# Predictions of a model fitted to DFT for real and hypothetical materials (not calculations)

formula  symmetry  case  functional  remark  result
Sc4TaV3Ir8Sb8  P212121  temperature: 300  ML-r2SCAN  -  r2SCAN-BTE orientationally averaged lattice thermal conductivity at room temperature in the isotopically pure limit 7 W m-1 K-1
In0.5625Ga0.4375As0.3125P0.6875/Al0.875Ga0.125As0.6875Sb0.3125, coherently strained to (001)-oriented InP  -  -  ML-HSE06 + SOC  this method failed a lab check  ΔE_c (second layer relative to the first layer) 0.5 eV
Sc3Si4Bi3  Cmcm  -  ML-r2SCAN+rVV10  -  estimated VBM–CBM gap 0.0 eV
In0.125Al0.3125Ga0.5625N/ZnO on In0.0625Ga0.9375N(0001)  -  -  ML-HSE06 + SOC  this method failed a lab check  ΔE_v (first layer relative to the second layer) -0.2 eV
Ta4W4V  Fmmm  (100) slab  ML-r2SCAN  -  work function 4.8 eV
TiHf2O2  I4/mmm  -  ML-r2SCAN+D4  -  E_f -2.3 eV/atom
Cu3Au(111) on Si3N4(10−10) (β-silicon nitride type)  -  -  ML-r2SCAN+rVV10 with HSE06 band edges  -  n-type Schottky barrier height 3.8 eV
Zn4HfSi4O14·5H2O  P1  -  ML-r2SCAN+rVV10  -  shear modulus μ 26 GPa
MnMgSn  I4/mmm  -  ML-r2SCAN  -  Drude plasma frequency 3.5 eV
tungsten bismuth oxide glass (Bi/(W+Bi) = 0.45)  -  -  ML-r2SCAN with HSE06's shift  a learned potential made the glass; this method failed a lab check  estimated Tauc-plot optical bandgap 3.8 eV
SbB2O4F  P32  N on B's site  an ML model of the study of a defect (r2SCAN, against HSE06's band edges, with one trapped carrier's self-interaction removed)  further charges may be stable  ΔE_f of the defect at midgap under optimal growth conditions for its formation 4.3 eV
aluminum gallium titanium oxide glass (Ga/(Al+Ga+Ti) = 0.41, Ti/(Al+Ga+Ti) = 0.12)  -  -  an ML model of a learned potential  -  volumetric mass density 3.7 g/cm3
amorphous Hf87Fe7Zr6 oxide  -  -  ML-r2SCAN with HSE06's shift  a learned potential made the glass; this method failed a lab check  estimated Tauc-plot optical bandgap 4.8 eV
AgSrBa4  C2/c  -  ML-r2SCAN  -  E_f -0.1 eV/atom
GaTi4SbO12  P2/m  -  ML-HSE06  -  estimated VBM–CBM gap 3.4 eV
amorphous Li51Al37Sr12 oxide  -  -  ML-r2SCAN+rVV10  a learned potential made the glass  volumetric mass density 3.0 g/cm3
Al4RhSr  Pmma  (100) slab  ML-r2SCAN  -  surface energy γ 1.3 J/m²
Sr3Mg7O10  Cmmm  -  ML-HSE06 with spin-orbit coupling where it matters, over all directions  -  electron effective mass 0.4 m₀
NH4CuPO4·H2O  Pmn21  -  ML-r2SCAN+U and HSE06  -  static dielectric constant 7
Ti5Bi4Sr2O18  Aea2  Sr vacancy defect (VSr)  ML-HSE06  further charges may be stable  acceptor ionization energy (0/−1) 0.6 eV
crystalline Ni3Al/a-HfO2 gate stack, with 4.5 O/nm² at the interface  -  -  ML-r2SCAN  a learned potential made the glass; this method failed a lab check  effective workfunction Φ_eff 4.8 eV
amorphous Co32Fe41B20Ca7  -  -  ML-r2SCAN  a learned potential made the glass; the modulus is about 15% above a fully relaxed glass's  Young modulus 138 GPa
aluminum magnesium scandium oxide glass (Mg/(Al+Mg+Sc) = 0.37, Sc/(Al+Mg+Sc) = 0.11)  -  -  ML-r2SCAN with HSE06's shift  a learned potential made the glass; this method failed a lab check  estimated Tauc-plot optical bandgap 5.4 eV
aluminum bismuth tantalum oxide glass (Bi/(Al+Bi+Ta) = 0.21, Ta/(Al+Bi+Ta) = 0.11)  -  -  ML-r2SCAN+rVV10  a learned potential made the glass  volumetric mass density 5.4 g/cm3